ML estimates for possibly hypothetical materials:

Co2Si-structured Ni₂Si(100) with a Re(0001) overlayer by ML-r²SCAN+rVV10 (remark: this method failed a lab check) -> interfacial work of separation 4.38 J m⁻²
FeSi-structured CoSi(001) with a Ru(0001) overlayer by ML-r²SCAN+rVV10 (remark: this method failed a lab check) -> interfacial work of separation 4.39 J m⁻²
Au(001) on Nb2O5(100) (B-type pentoxide structure) by ML-r²SCAN+rVV10 (remark: this method failed a lab check) -> interfacial work of separation 0.65 J m⁻²
rutile-structured MgF₂(100) with a Ba(110) overlayer by ML-r²SCAN+rVV10 (remark: this method failed a lab check) -> interfacial work of separation 0.50 J m⁻²
fluorite-structured CdF₂(111) with a RuAl(110) overlayer by ML-r²SCAN+rVV10 (remark: this method failed a lab check) -> interfacial work of separation 0.97 J m⁻²
K(110) on LiYF4(112) (scheelite structure) by ML-r²SCAN+rVV10 (remark: this method failed a lab check) -> interfacial work of separation 0.25 J m⁻²
C40-structured VSi₂(0001) with a K(110) overlayer by ML-r²SCAN+rVV10 (remark: this method failed a lab check) -> interfacial work of separation 0.86 J m⁻²
rutile-structured MgF₂(101) with an In(101) overlayer by ML-r²SCAN+rVV10 (remark: this method failed a lab check) -> interfacial work of separation 0.32 J m⁻²
TiAl-terminated antiperovskite-structured Ti₃AlC(001) with a Na(110) overlayer by ML-r²SCAN+rVV10 (remark: this method failed a lab check) -> interfacial work of separation 0.99 J m⁻²
ZrO₂(101) (tetragonal zirconia type) with a CuZn(110) overlayer by ML-r²SCAN+rVV10 (remark: this method failed a lab check) -> interfacial work of separation 0.77 J m⁻²
berlinite-structured GaPO₄(011̄2) with an Al₃Sc(111) overlayer by ML-r²SCAN+rVV10 (remark: this method failed a lab check) -> interfacial work of separation 1.25 J m⁻²
Be(0001) on Ti-ended Ti3SiC2(0001) (312 MAX structure) by ML-r²SCAN+rVV10 (remark: this method failed a lab check) -> interfacial work of separation 4.42 J m⁻²
Ti-terminated 211 MAX-structured Ti₂GaC(0001) with an Au(001) overlayer by ML-r²SCAN+rVV10 (remark: this method failed a lab check) -> interfacial work of separation 4.45 J m⁻²
Au(111) on YPO4(100) (zircon structure) by ML-r²SCAN+rVV10 (remark: this method failed a lab check) -> interfacial work of separation 0.59 J m⁻²
MnP-structured NiSi(011) with a Ce(111) overlayer by ML-r²SCAN+rVV10 (remark: this method failed a lab check) -> interfacial work of separation 3.37 J m⁻²
aluminium diboride-structured MgB₂(101̄1) with a Cr(110) overlayer by ML-r²SCAN+rVV10 (remark: this method failed a lab check) -> interfacial work of separation 3.40 J m⁻²